Neural-network predictions for real and hypothetical materials (not calculations).

With ML-r2SCAN+rVV10 with HSE06 band edges, we obtain for P4/mmm TiAl(110) on F-43m SiGe(110) (remark: this method failed a lab check) an n-type Schottky barrier of 0.70 eV. Calculations on Pm-3m ScAl3(110) on Fm-3m KBr(100) with ML-r2SCAN+rVV10 with HSE06 band edges (remark: this method failed a lab check) yield an n-type Schottky barrier of 1.02 eV. Calculations on a CrSb(10-10) [P63/mmc] contact on La3TaO7(100) [Cmcm] with ML-r2SCAN+rVV10 with HSE06 band edges (remark: this method failed a lab check) yield an n-type Schottky barrier of 3.44 eV. With ML-r2SCAN+rVV10 with HSE06 band edges, we obtain for a NbAs(001) [I41md] contact on Ga2O3(01-12) [R-3c], fit 2 (remark: this method failed a lab check) an n-type Schottky barrier of 0.68 eV.